Sr2LaCu2NbO8 in I4/mcm; ML-DFT-r2SCAN; m_e* (DOS): 2.3 m₀
MnFeV₂O₈ in P1, #1; ML-r2SCAN+U; m_e* (DOS): 8 m₀
ZnAl2GeSe6 in P21212; ML-r2SCAN+rVV10; m_e* (DOS): 0.8 m₀
TlMnAt4 in C2/c; ML-r2SCAN+U+rVV10; m_e* (DOS): 2.5 m₀
Sr₁₄Sn₃P₁₂ in R3, #146; ML-r2SCAN+rVV10; m_e* (DOS): 4 m₀
Cu₃Si₂O₅(OH)₄ in P31m, #157; ML-r2SCAN+U+rVV10; m_e* (DOS): 11 m₀
Sr₂ZnTe₂F₂ in P4̄m2, #115; ML-r2SCAN+rVV10; m_e* (DOS): 0.3 m₀
C₁₁H₁₂N₂O₄Se in P1̄, #2; ML-r2SCAN+rVV10; m_e* (DOS): 7 m₀